{"compound": "Co3RhAl2", "space_group": "P4/mmm", "system": "Co migration by the interstitial mechanism, path: the easiest", "method": "ML-r²SCAN on a learned potential's paths", "migration energy [eV]": 0.44}
{"compound": "trigonal Ba15In2Sn8Au6", "space_group": "P3m1", "system": "neutral In monovacancy (V_In), under indium-rich conditions", "method": "ML-r2SCAN", "E_form [eV]": 1.18}
{"compound": "CdF2(111)–Zn(0001) interface", "method": "ML-r²SCAN+rVV10 with HSE06 band edges", "electron Schottky barrier [eV]": 0.28}
{"compound": "amorphous GeO2/SiO2-doped PbO (9 mol% GeO2 and 7 mol% SiO2)", "method": "ML-r²SCAN+rVV10", "remark": "a learned potential made the glass", "mass density (ρ) [g cm⁻³]": 7.62}
{"compound": "rhombohedral Ti6C5Sb", "space_group": "R3m", "method": "ML-r2SCAN", "G-modulus [GPa]": 132}
{"compound": "NaSbO3/K0.5Ag0.5NbO3 on NdGaO3(001)", "method": "an ML model of a dielectric-dependent hybrid+SOC", "remark": "this method failed a lab check", "valence band discontinuity ΔE_v (positive if higher in the first layer) [eV]": -1.50}
{"compound": "Au(110) on a HgS(100) (F-43m) substrate, fit 2", "method": "ML-r²SCAN+rVV10 with HSE06 band edges", "remark": "this method failed a lab check", "electron Schottky barrier [eV]": -0.45}
{"compound": "hexagonal aluminum iodate(10-10) surface", "space_group": "P63", "method": "ML-r2SCAN", "valence band maximum below the vacuum level [eV]": 7.85}
{"compound": "film of Nb3Au on α-Ga2O3(0001)", "method": "ML-r2SCAN", "interfacial energy [J m-2]": -1.02}
{"compound": "rhombohedral CrSbTe3", "space_group": "R-3", "method": "ML-HSE06", "electronic contribution to the dielectric constant": 18.4}
{"compound": "tetragonal indium", "space_group": "I4/mmm", "system": "Bi in dilute solid solution", "method": "ML-r2SCAN", "dissolution energy from the elemental solute [eV]": 0.36}
{"compound": "Ca3Ti2O7(110) covered by MgI2(0001)", "method": "ML-r²SCAN+rVV10 with HSE06 band edges", "valence band discontinuity ΔE_v (positive if higher in the film) [eV]": 0.09}
{"compound": "a-Nb40Ge39Se21", "method": "ML-r²SCAN+rVV10", "remark": "a learned potential made the glass", "elastic modulus [GPa]": 92}
{"compound": "tetragonal Cs2CeS2Cl2", "space_group": "I4/mmm", "method": "ML-r²SCAN+rVV10", "m_h* [m_0]": 1.08}
{"compound": "trigonal SiTe8", "space_group": "P-31m", "method": "ML-r²SCAN+rVV10", "G-modulus [GPa]": 13.7}
{"compound": "SrN2O6(100)/TaTe4(100) junction", "method": "ML-r²SCAN+rVV10", "remark": "this method failed a lab check", "work of interfacial separation [J m-2]": 0.18}
{"compound": "hexagonal MoTe2(0001)/ScPtSb(110) junction, fit 2", "method": "ML-r²SCAN+rVV10", "remark": "this method failed a lab check", "work of interfacial separation [J m-2]": 0.61}
{"compound": "monoclinic LiUNbO6(10-2) surface", "space_group": "P21/c", "method": "ML-r2SCAN", "valence band maximum below the vacuum level [eV]": 7.50}
{"compound": "HfS2(0001)/TaON(100) junction, fit 2", "method": "ML-r²SCAN+rVV10", "remark": "this method failed a lab check", "work of interfacial separation [J m-2]": 0.33}
{"compound": "a-SiO2-TiO2 (molar ratio 63:37)", "method": "ML-r²SCAN with HSE06's shift", "remark": "a learned potential made the glass; this method failed a lab check", "predicted optical band gap E_g from the Tauc plot [eV]": 4.72}
{"compound": "Heusler Ni2TiAl", "method": "ML-r2SCAN", "bulk resistivity at room temperature [μΩ-cm]": 45.9}
{"compound": "tetragonal K2TcBr5Cl", "space_group": "I4mm", "method": "ML-r²SCAN+rVV10", "electron band mass [m_0]": 1.83}
{"compound": "Nb5Se4(100)/B6P(10-11) junction", "method": "ML-r²SCAN+rVV10", "remark": "this method failed a lab check", "work of interfacial separation [J m-2]": 1.41}
{"compound": "amorphous Cu58Hf29Y13 oxide", "method": "ML-r²SCAN+rVV10", "remark": "a learned potential made the glass", "formation energy per atom [eV/atom]": -2.53}